Task: estimate the ML-r2SCAN result for Mn2AuSb4 (space group Fd-3m, no. 227).
Answer: modulus of elasticity in shear 18 GPa

Task: estimate the ML-r2SCAN+rVV10 result for Ga2O3–Al2O3–SnO2 glass (62.4 mol% Ga2O3, 21.1 mol% Al2O3, 16.5 mol% SnO2) (remark: a learned potential made the glass).
Answer: density ρ 5.0 g cm⁻³

Task: estimate the ML-r2SCAN+rVV10 result for a LiSrAuGeSe4(100) slab (space group I-4, no. 82).
Answer: IP 5.6 eV

Q: What does ML-r2SCAN give for Ba3Y4Al2V3O20 (space group P-1, no. 2)?
A: The conduction-band effective mass is 14 m₀.

Task: estimate the ML-r2SCAN result for Sc5ZnSn3Pt5 (space group P2/m).
Answer: bulk elastic modulus 121 GPa

Task: estimate the ML-r2SCAN result for Pd3Zn2 (space group R-3m, no. 166).
Answer: Drude plasma frequency 6.0 eV

Q: What does ML-r2SCAN give for Sr5InSn2 (space group P-4m2)?
A: The Drude plasma frequency is 1.6 eV.

Task: estimate the ML-r2SCAN with hybrid band edges result for a-Si0.5Sn0.5O1.71N0.19 on 4H-SiC (remark: a learned potential made the glass; this method failed a lab check).
Answer: electron barrier height -0.4 eV

Task: estimate the ML-r2SCAN result for the (010) surface of SrLaPdAg (space group Amm2).
Answer: surface energy γ 0.7 J/m²

Q: What does ML-r2SCAN+rVV10 give for Pm-3m Sr3SnO(111) on I4/mmm WSi2(101) (remark: this method failed a lab check)?
A: The W_sep is 2.4 J/m².

Task: estimate the ML-r2SCAN result for an YLi(221) slab (space group Pm-3m, no. 221).
Answer: surface energy γ 0.9 J/m²

Task: estimate the ML-r2SCAN result for the (10-12) surface of BaCO3 (space group P-6c2) (from the bulk band edges).
Answer: IP 5.4 eV

Q: What does ML-HSE06 with spin–orbit coupling give for the GaAs0.5Sb0.5/In0.4375Al0.375Ga0.1875As heterojunction (substrate: InP(001)) (remark: this method failed a lab check)?
A: The CBM of the second layer relative to the first layer is -0.1 eV.

Task: estimate the ML-HSE06 result for Sr3Hf2PbO9 (space group R-3, no. 148).
Answer: high-frequency dielectric constant 4.0

Q: What does ML-r2SCAN give for Sr3Ga3C2TaO14 (space group P321, no. 150)?
A: The static dielectric constant is 13.

Q: What does ML-r2SCAN+rVV10 give for Si71Co19H10 glass (2.359 g/cm3) (remark: a learned potential made the glass)?
A: The E-modulus is 126 GPa.

Q: What does ML-r2SCAN give for ScY3O6 (space group Cm)?
A: The bulk elastic modulus is 154 GPa.

Q: What does ML-r2SCAN give for a Sc6GeB11(30-34) slab (space group P-62m, no. 189)?
A: The work function Φ is 3.7 eV.

Task: estimate the ML-r2SCAN result for amorphous Al61Zn30Si9 oxide (remark: a learned potential made the glass).
Answer: static dielectric constant ε0 9

Task: estimate the ML model of a dielectric-dependent hybrid with spin–orbit coupling result for the AgNbO3/CaTiO3 heterojunction (substrate: PbTiO3(001)) (remark: this method failed a lab check).
Answer: CBM of the second layer relative to the first layer 0.8 eV

Q: What does ML-r2SCAN give for Al3Cd5Ag2Pd5 (space group C2/m, no. 12)?
A: The formation energy per atom is -0.4 eV atom⁻¹.

Q: What does ML-r2SCAN+rVV10 give for the (310) surface of La2SiO5 (space group Cmc21)?
A: The IP is 5.7 eV.

Task: estimate the ML-r2SCAN result for Ta2O5–SiO2–Al2O3–TiO2 glass (28.4 mol% Ta2O5, 54.1 mol% SiO2, 6.8 mol% Al2O3, 10.8 mol% TiO2) (remark: a learned potential made the glass).
Answer: E_form -3.0 eV atom⁻¹

Q: What does ML-r2SCAN give for Sc2TiSi2 (space group C2/m, no. 12)?
A: The Drude plasma frequency is 1.6 eV.

Task: estimate the ML-r2SCAN with HSE06 band edges result for Mg on Cu's site in Cu2GeO5 (space group C2/c) (remark: further charges may be stable).
Answer: trap level Et − Ev (+1/0) 0.6 eV

Q: What does ML-HSE06 with spin–orbit coupling give for Si0.8125Ge0.1875/Si0.5Ge0.5 on Ge(110) (remark: this method failed a lab check)?
A: The CBM of the second layer relative to the first layer is 0.2 eV.

Task: estimate the ML-HSE06 with spin–orbit coupling result for the In0.25Al0.75As0.625P0.375/In0.1875Al0.8125P heterojunction (substrate: InP(001)) (remark: this method failed a lab check).
Answer: VBM of the first layer relative to the second layer 0.2 eV

Q: What does ML-r2SCAN give for Zr8O3La2 (space group C2/m, no. 12)?
A: The electron-phonon resistivity at 300 K is 119 μΩ cm.

Task: estimate the ML-r2SCAN+rVV10 result for neutral Va_P in KBe4P3 (space group R-3m, no. 166) (P-rich chemical potentials).
Answer: energy of formation 3.7 eV

Q: What does ML-r2SCAN+rVV10 give for TeO2–La2O3–Ta2O5–Bi2O3 glass (69.3 mol% TeO2, 11.8 mol% La2O3, 9.8 mol% Ta2O5, 9.2 mol% Bi2O3) (remark: a learned potential made the glass)?
A: The E_form is -2.0 eV atom⁻¹.

Q: What does ML-r2SCAN+rVV10 give for a MgZnCeS4(001) slab (space group P4122, no. 91)?
A: The IP is 6.2 eV.

Q: What does ML-RPBE give for a Cu5W4(10-2) slab (space group P21/c, no. 14)?
A: The DFT-RPBE adsorption energy E_ads of S is -2.2 eV.